Formula & Method & Free energy of segregation to grain boundaries [eV] \\
\hline
F in the Cu matrix (T = 500 K) & ML-r²SCAN & -0.97 \\
N in the Pd matrix (T = 700 K) & ML-r²SCAN & -0.34 \\
Zr in Al at 750 K & ML-r²SCAN & -0.43 \\
Mn in the Rh matrix (T = 900 K) & ML-r²SCAN & -0.12 \\